Estimated by a model fitted to DFT

Calculations on a complex of a Ta_Al substitution and a N_i interstitial in wurtzite AlN (P63mc) with surrogate HSE06 (remark: shallow levels aren't counted) yield a ε(-2/-3) referenced to the valence band edge of 5.6 eV.

With ML-predicted HSE06, we obtain for a complex of Ba occupying one Hf site and the Zn-on-Hf substitution at nearest-neighbour separation in Hf0.5Zr0.5O2 in hafnia's polar orthorhombic form, with Hf and Zr in alternate (001) planes (remark: shallow levels aren't counted) a E(-2/-4) − E_VBM of 2.27 eV.